| Compound | Space group | Functional | Effective mass of electrons [mₑ] |
|---|---|---|---|
| BaNpO3 | Pm-3m | ML-r²SCAN+U | 1.6 |
| K2NaGaO3 | Cmme | ML-DFT-r2SCAN | 0.4 |
| TiSn9S20 | C2/m | ML-DFT-r2SCAN | 0.9 |
| Si13H21Cl2FN2Pd | P-1 | ML-r²SCAN+rVV10 | 4 |
| LaSi3As5 | P2_1 | ML-r²SCAN+rVV10 | 0.5 |
| Na5Be2H9 | I4/mcm | ML-DFT-r2SCAN | 0.7 |
| Na2AgCuF8 | P-1 | ML-DFT-r2SCAN | 8 |
| C20H36NiS8 | P-1 | ML-r²SCAN+rVV10 | 7 |
| ScGaTeO6 | P4_2nm | ML-DFT-r2SCAN | 0.4 |
| Cu2HfTe3 | C2/m | ML-r²SCAN+rVV10 | 0.6 |
| BeCr2B6C12 | P2_1/c | ML-DFT-r2SCAN | 1.0 |
| Ag2O(TeO4) | Pnnm | ML-DFT-r2SCAN | 1.9 |
| Rb3NiO2 | P4_2/mnm | ML-r²SCAN+rVV10 | 6 |
| CrSnAsO6 | P4_2nm | ML-r²SCAN+U | 0.4 |
| Mg2Be3Al3CdAg3Te12 | P-1 | ML-r²SCAN+rVV10 | 0.4 |
| MgSb2H4F16 | P-1 | ML-r²SCAN+rVV10 | 0.9 |
| Mn3OF5 | Cmmm | ML-DFT-r2SCAN | 2.4 |
| Tl2AgICl6 | C2/m | ML-r²SCAN+rVV10 | 0.6 |
| RbTlCr2TeF10 | C2/c | ML-r²SCAN+U | 6 |
| NiPAsO6 | P-31c | ML-r²SCAN+U | 3 |
| B14Se5 | P2_1/m | ML-r²SCAN+rVV10 | 0.6 |
| Ge9H14Cl4 | P-1 | ML-r²SCAN+rVV10 | 1.0 |
| Pa2Bi2I14Cl | P2_1 | ML-r²SCAN+rVV10 | 14 |
| Ra14HfMg3B14O40 | Cm | ML-DFT-r2SCAN | 0.5 |